formula & space group & system & theory & remark & result \\
\hline
non-crystalline Y–Al–O–N (27.2 at.% Y, 13.4 at.% Al, 56.4 at.% O and 3 at.% N) & - & - & ML-r2SCAN+rVV10 & a learned potential made the glass & Young's modulus 116 GPa \\
Bi2Au3Sr2 & C2/m, #12 & - & ML-r2SCAN & - & plasma frequency 3.70 eV \\
non-crystalline TeSe (atomic ratio Te:Se = 34:66) & - & - & an ML model of a learned potential & - & density 4.80 g/cm³ \\
TlCuPS3 & Immm & (411) surface, from the bulk band edges & ML-r2SCAN & - & ionization energy 5.36 eV \\
ZrSc15Al6Ni6Te5 & P312 & Al and Ni on each other's sites, charge: 0 & ML-r2SCAN & - & energy to exchange two nearby atoms 1.00 eV \\
LaInO3/SrGe0.5Sn0.5O3, strained to Ba0.5Pb0.5HfO3 (001) & - & - & an ML model of a dielectric-dependent hybrid + spin-orbit coupling & this method failed a lab check & hole barrier from the first layer into the second 0.29 eV \\
CrHfSi & P4/nmm, #129 & - & ML-r2SCAN & - & formation energy -0.60 eV/atom \\
NiTi3Hf4Sm4N4 & P4/nmm, #129 & - & ML-r2SCAN & - & phonon-limited resistivity at 300 K 64 μΩ cm \\